compound  symmetry  functional  result
Mg$_{7}$Sn$_{3}$  C2/m  ML-DFT-r2SCAN  elastic constant (C13) 31 GPa
TaMnGa$_{4}$Al$_{2}$  P4/mmm  ML-DFT-r2SCAN  magnetisation 0.010 T